Estimated by a model fitted to DFT

| crystal | space group | case | theory | result |
|---|---|---|---|---|
| 3C-silicon carbide | - | Cl_C–P_Si | ML-estimated HSE06 | complex binding energy (positive if bound) for Fermi level in the middle of the gap -0.34 eV |
| monoclinic hafnia | No. 14 | Ba_Hf–Ni_i | ML-HSE06 | complex binding energy (positive if bound) for Ba_Hf (q = -2) + Ni_i (q = 0) -> (Ba_Hf-Ni_i) (q = -2) 0.53 eV |